Estimates for ideal, clean interfaces

ML-estimated r2SCAN+rVV10 predicts that orthorhombic Cr₃C₂(001) on cubic GaAs(100) (remark: this method failed a lab check: work of separation) has a work of separation of 2.68 J/m². ML-estimated r2SCAN+rVV10 predicts that cubic PdCu₃(111) on tetragonal TiAl₃(001) has a work of separation of 3.68 J/m². ML-estimated r2SCAN+rVV10 gives rhombohedral BaTiO₃(112̄0) on orthorhombic La₂TiO₅(001) a work of separation of 1.48 J/m². ML-estimated r2SCAN+rVV10 gives trigonal TiTe₂(0001) on rhombohedral Al₆Ge₅(112̄0) (remark: this method failed a lab check: work of separation) a work of separation of 0.72 J/m². ML-estimated r2SCAN+rVV10 predicts that cubic ZrRh₃(110) on CaFe2O4-type SrY₂O₄(001) (remark: this method failed a lab check: work of separation) has a work of separation of 1.63 J/m². ML-estimated r2SCAN+rVV10 gives Pbam PbZrO3(001) on I41/amd Mg2NF(001) a work of separation of 2.59 J/m². ML-estimated r2SCAN+rVV10 gives Pb(111) on top of KBr(001) (remark: this method failed a lab check: a work of adhesion's change between two substrates) a work of separation of 0.27 J/m². ML-estimated r2SCAN+rVV10 predicts that tetragonal V₃B₂(110) on cubic TiNiSn(110) (remark: this method failed a lab check: work of separation) has a work of separation of 4.56 J/m². ML-estimated r2SCAN+rVV10 gives cubic Cu₃NbSe₄(110) on cubic BAs(110) a work of separation of 0.83 J/m². ML-estimated r2SCAN+rVV10 predicts that trigonal BaSb₂O₆(101̄2) on cubic ZnS(110) has a work of separation of 0.92 J/m². ML-estimated r2SCAN+rVV10 gives rhombohedral AlF₃(112̄0) on orthorhombic perovskite BaTiO₃(010) a work of separation of 1.43 J/m². ML-estimated r2SCAN+rVV10 predicts that P6/mmm YGa2(10-11) on R-3 ScCl3(0001) (remark: this method failed a lab check: work of separation) has a work of separation of 0.28 J/m². ML-estimated r2SCAN+rVV10 predicts that tetragonal AcOCl(001) on matlockite-type BaHCl(101) has a work of separation of 0.64 J/m². ML-estimated r2SCAN+rVV10 predicts that cubic TiIr₃(110) on tetragonal TiAl₃(112) has a work of separation of 4.88 J/m². ML-estimated r2SCAN+rVV10 predicts that tetragonal YSi₂(001) on antifluorite Rh₂P(110) has a work of separation of 3.2 J/m². ML-estimated r2SCAN+rVV10 gives hexagonal TaS₂(0001) on cubic BeS(111)B (remark: this method failed a lab check: work of separation) a work of separation of 0.69 J/m². ML-estimated r2SCAN+rVV10 gives orthorhombic MoP₂(010) on NaCl-type InTe(100) a work of separation of 0.72 J/m². ML-estimated r2SCAN+rVV10 gives P63/mmc Ta3AlC2(0001) on Pmmn RuB2(100) a work of separation of 5.06 J/m². ML-estimated r2SCAN+rVV10 gives body-centered cubic Ta(110) on MgCu2-type ScNi₂(100) a work of separation of 4.27 J/m². ML-estimated r2SCAN+rVV10 predicts that α-Ti₃AlC₂(0001) on M'-type GdTaO₄(001) (remark: this method failed a lab check: work of separation) has a work of separation of 2.56 J/m². ML-estimated r2SCAN+rVV10 predicts that P6/mmm LaGa2(10-12) on Fm-3m LaP(100) (remark: this method failed a lab check: work of separation) has a work of separation of 1.36 J/m². ML-estimated r2SCAN+rVV10 predicts that P63/mmc Os(0001) on F-43m InP(110) (remark: this method failed a lab check: work of separation) has a work of separation of 2.84 J/m². ML-estimated r2SCAN+rVV10 predicts that Rh(111) on SrO(110) (rock salt structure) (remark: this method failed a lab check: a work of adhesion's change between two substrates) has a work of separation of 1.55 J/m². ML-estimated r2SCAN+rVV10 predicts that cubic YbHg(110) on fcc Cu(110) has a work of separation of 2.75 J/m².